Estimated by a model fitted to DFT

With ML-estimated r2SCAN+rVV10, we obtain for Fm3̄m Co₂FeSi(110) covered by Cmmm Ta₅B₆(010) a work of separation of 5.6 J/m².